Surrogate-model predictions

{"formula": "ThN(100) on a SrWO₄(101) substrate", "xc": "surrogate r2SCAN+rVV10", "remark": "this method failed a lab check: work of separation", "interfacial work of separation [J/m^2]": 1.02}
{"formula": "R-3m KSmS2(10-11) on P-3m1 PtS2(0001)", "xc": "surrogate r2SCAN+rVV10", "interfacial work of separation [J/m^2]": 0.28}
{"formula": "Im-3m W(111) on P-3m1 HfTe2(0001)", "xc": "surrogate r2SCAN+rVV10", "interfacial work of separation [J/m^2]": 1.49}
{"formula": "FeNi₃(111) on a Ni₃Ge(100) substrate", "xc": "surrogate r2SCAN+rVV10", "interfacial work of separation [J/m^2]": 4.76}
{"formula": "Fm-3m HfB12(100) on Fd-3m TiW(100) [bcc (100)]", "xc": "surrogate r2SCAN+rVV10", "interfacial work of separation [J/m^2]": 5.84}
{"formula": "film of Ru(0001) on MgAl₂O₄(001) (spinel type)", "xc": "surrogate r2SCAN+rVV10", "remark": "this method failed a lab check: a work of adhesion's change between two substrates", "interfacial work of separation [J/m^2]": 1.02}
{"formula": "Ti₂GaC(0001) on a SnO₂(100) substrate", "xc": "surrogate r2SCAN+rVV10", "remark": "this method failed a lab check: work of separation", "interfacial work of separation [J/m^2]": 5.29}
{"formula": "R-3m HgIn(11-20) on Pm-3m MgAu(100)", "xc": "surrogate r2SCAN+rVV10", "interfacial work of separation [J/m^2]": 1.63}
{"formula": "Ag(110) on a Zr(101̄1) substrate", "xc": "surrogate r2SCAN+rVV10", "interfacial work of separation [J/m^2]": 2.88}
{"formula": "Fm-3m HfC(100) on Fm-3m Rb2TeCl6(100)", "xc": "surrogate r2SCAN+rVV10", "remark": "this method failed a lab check: work of separation", "interfacial work of separation [J/m^2]": 0.3}
{"formula": "W₂B(211) on a PbS(100) substrate", "xc": "surrogate r2SCAN+rVV10", "remark": "this method failed a lab check: work of separation", "interfacial work of separation [J/m^2]": 2.37}
{"formula": "β-W(110) on a MgO(100) substrate", "xc": "surrogate r2SCAN+rVV10", "remark": "this method failed a lab check: work of separation", "interfacial work of separation [J/m^2]": 0.99}
{"formula": "Bi₂Te₂Se(0001) on a Li₂CeP₂(101̄1) substrate", "xc": "surrogate r2SCAN+rVV10", "interfacial work of separation [J/m^2]": 0.39}
{"formula": "PaIr₃(110) on an InGaO₃(112̄0) substrate", "xc": "surrogate r2SCAN+rVV10", "remark": "this method failed a lab check: work of separation", "interfacial work of separation [J/m^2]": 3.01}
{"formula": "Pm-3m ZrRh3(110) on P6/mmm ZrB2(10-11)", "xc": "surrogate r2SCAN+rVV10", "interfacial work of separation [J/m^2]": 4.44}
{"formula": "PdCu₃(110) on a Ti₅Si₃(101̄0) substrate", "xc": "surrogate r2SCAN+rVV10", "interfacial work of separation [J/m^2]": 4.16}
{"formula": "P63/mcm Sc5Ge3(0001) on P6322 Ni3N(0001)", "xc": "surrogate r2SCAN+rVV10", "interfacial work of separation [J/m^2]": 3.95}
{"formula": "P42/nmc HgI2(001) on P63/mmc MoS2(0001)", "xc": "surrogate r2SCAN+rVV10", "interfacial work of separation [J/m^2]": 0.21}
{"formula": "P63/mmc Co(10-10) on P42/mnm SnO2(110)", "xc": "surrogate r2SCAN+rVV10", "remark": "this method failed a lab check: work of separation", "interfacial work of separation [J/m^2]": 1.59}
{"formula": "Re(101̄0) on a Pd(100) substrate", "xc": "surrogate r2SCAN+rVV10", "interfacial work of separation [J/m^2]": 5.06}
{"formula": "Rh(111) on a β-W(110) substrate", "xc": "surrogate r2SCAN+rVV10", "interfacial work of separation [J/m^2]": 5.69}
{"formula": "Rh(111) on a HfW₂(110) substrate", "xc": "surrogate r2SCAN+rVV10", "interfacial work of separation [J/m^2]": 5.78}
{"formula": "FePd(101) on a NbTe₄(111) substrate", "xc": "surrogate r2SCAN+rVV10", "interfacial work of separation [J/m^2]": 1.7}
{"formula": "TiIr₃(100) on a Ga₂AsP(100) [zincblende (110)] substrate", "xc": "surrogate r2SCAN+rVV10", "remark": "this method failed a lab check: work of separation", "interfacial work of separation [J/m^2]": 3.31}
{"formula": "CdTe(110) on a Ca₃PN(110) substrate", "xc": "surrogate r2SCAN+rVV10", "interfacial work of separation [J/m^2]": 1.05}
{"formula": "RuO₂(101) on a Si(100) substrate", "xc": "surrogate r2SCAN+rVV10", "remark": "this method failed a lab check: work of separation", "interfacial work of separation [J/m^2]": 2.9}
{"formula": "NiS(022̄1) on a CuBS₂(110) substrate", "xc": "surrogate r2SCAN+rVV10", "remark": "this method failed a lab check: work of separation", "interfacial work of separation [J/m^2]": 1}
{"formula": "Cu₂ZnGeSe₄(001) on a SiS₂(010) substrate", "xc": "surrogate r2SCAN+rVV10", "interfacial work of separation [J/m^2]": 0.39}
{"formula": "Ba₃SnO(100) on a GaSb(100) substrate", "xc": "surrogate r2SCAN+rVV10", "remark": "this method failed a lab check: work of separation", "interfacial work of separation [J/m^2]": 1.4}
{"formula": "Fm-3m Au(110) on F-43m BP(110)", "xc": "surrogate r2SCAN+rVV10", "remark": "this method failed a lab check: work of separation", "interfacial work of separation [J/m^2]": 1.83}
{"formula": "In(110) on a LaCd(100) substrate", "xc": "surrogate r2SCAN+rVV10", "interfacial work of separation [J/m^2]": 2.01}
{"formula": "Pmmn TaNi3(010) on I-42d CuAlTe2(110)", "xc": "surrogate r2SCAN+rVV10", "remark": "this method failed a lab check: work of separation", "interfacial work of separation [J/m^2]": 2.61}